Properties predicted by machine learning for possibly hypothetical materials (not simulated directly).

formula  method  remark  interface separation energy [J m-2]
Mg$_{2}$Si(110)/SmRh(110)  ML-r2SCAN+rVV10  this method failed a lab check  2.22
P63mc MoN(10-10) on Cmc21 ZrGeTe4(010)  ML-r2SCAN+rVV10  this method failed a lab check  0.94
Fe$_{3}$Si(111)/Ba$_{2}$ZrO$_{4}$(001), fit 2  ML-r2SCAN+rVV10  this method failed a lab check  1.45
AlInN$_{2}$(100) [wurtzite (11-20)]/K$_{3}$P(0001)  ML-r2SCAN+rVV10  this method failed a lab check  0.89
MoC(10$\bar{1}$0)/RuAl(110)  ML-r2SCAN+rVV10  this method failed a lab check  5.25
TaAs(001)/InSb(100)  ML-r2SCAN+rVV10  this method failed a lab check  2.93
AgI(110)/cubic ZrO$_{2}$(110), fit 2  ML-r2SCAN+rVV10  this method failed a lab check  0.53
As$_{2}$O$_{5}$(100)/SrTiO$_{3}$(100)  ML-r2SCAN+rVV10  this method failed a lab check  1.32